Predictions of a model fitted to DFT for materials that may not exist (not simulated directly).

ML-r²SCAN with HSE06 band edges run on TaB2 on top of c-BN(110) (remark: this method failed a lab check) finished: n-SBH = 3.1 eV
ML-r²SCAN with HSE06 band edges run on Mo2N on top of 4H-SiC(0001) (remark: this method failed a lab check) finished: n-SBH = 1.5 eV
ML-r²SCAN with HSE06 band edges run on TiRh3 on SiGe(110) (remark: this method failed a lab check) finished: n-SBH = 0.8 eV
ML-r²SCAN with HSE06 band edges run on Tb on top of β-Ga2O3(-201) (remark: this method failed a lab check; 4f levels left out) finished: n-SBH = -0.2 eV